Within ML-r2SCAN, Be7Ir2Te2 (Imm2) is found to have an absorption cross section per unit volume of a small sphere in water from 700 to 1350 nm of 5.9 μm²/μm³.

Within ML-r2SCAN, Ba3DyVCr2Pd16 (I2_12_12_1) is found to have an absorption cross section per unit volume of a small sphere in water from 700 to 1350 nm of 5.0 μm²/μm³.

SrCa3Mg21Zn15Ga7 (I2_12_12_1) was studied in ML-r2SCAN, where its absorption cross section per unit volume of a small sphere in water from 700 to 1350 nm equals 2.3 μm²/μm³.

LaMo6Te6 (P-6) was studied in ML-r²SCAN+rVV10, where its absorption cross section per unit volume of a small sphere in water from 700 to 1350 nm equals 1.3 μm²/μm³.

intermetallic LaPtBi (F-43m) was studied in ML-r2SCAN, where its absorption cross section per unit volume of a small sphere in water from 700 to 1350 nm equals 2.5 μm²/μm³.

intermetallic HfIrLa4 (P6/mmm) was studied in ML-r2SCAN, where its absorption cross section per unit volume of a small sphere in water from 700 to 1350 nm equals 4.5 μm²/μm³.

Within ML-r2SCAN, Ti2PdCu (P4/mmm) is found to have an absorption cross section per unit volume of a small sphere in water from 700 to 1350 nm of 5.5 μm²/μm³.

Within ML-r2SCAN, Si5In7 (Pmm2) is found to have an absorption cross section per unit volume of a small sphere in water from 700 to 1350 nm of 3.4 μm²/μm³.

intermetallic Y3Ag3In8 (Immm) was studied in ML-r2SCAN, where its absorption cross section per unit volume of a small sphere in water from 700 to 1350 nm equals 3.7 μm²/μm³.

intermetallic Sc4In3Sn (P-3m1) was studied in ML-r2SCAN, where its absorption cross section per unit volume of a small sphere in water from 700 to 1350 nm equals 5.8 μm²/μm³.

Within ML-r2SCAN, Sc2Ru5GeTe2 (P4/mbm) is found to have an absorption cross section per unit volume of a small sphere in water from 700 to 1350 nm of 3.6 μm²/μm³.

Sc3CS2 (Immm) was studied in ML-r2SCAN, where its absorption cross section per unit volume of a small sphere in water from 700 to 1350 nm equals 16 μm²/μm³.